Provenance: each value below was estimated by a machine-learned model emulating the named method, and none was calculated or measured. Some random noise has been added.

For N on the Si sublattice at the interface that SiGe(001) forms with RhSi (remark: an idealized interface), the interface segregation energy at the ML-r2SCAN level of theory is -3.76 eV.
ML-r2SCAN puts the segregation energy (negative when the best interface site is more stable than a site inside the semiconductor) for N at a site normally held by Si at the SiGe(110) face beneath a layer of WSi2 (remark: an idealized interface) at -2.2 eV.
ML-r2SCAN segregation energy (negative when the best interface site is more stable than a site inside the semiconductor) for the Ti interstitial at the boundary between Ge(110) and a film of Ni3Ge (Cu3Au type) (remark: an idealized interface): -2.91 eV.
For a single In atom replacing Si at the interface of Si(001) with an overlayer of Ta2Co (remark: an idealized interface), ML-r2SCAN gives the energy of segregation (dopant at the optimal interface site minus dopant in the semiconductor) as about -1.3 eV.
Note on the Li interstitial at the interface that Ge(111) forms with CoSi (remark: an idealized interface): solute segregation energy (energy with the dopant at its preferred interface site less that with it in the semiconductor) with ML-r2SCAN is -0.57 eV.
As for an interface between NiGe and Ge(111) containing Bi substituting for Ge (remark: an idealized interface), the segregation energy (best interface site versus semiconductor bulk, negative values favour pile-up) with ML-r2SCAN comes out at -1.3 eV.
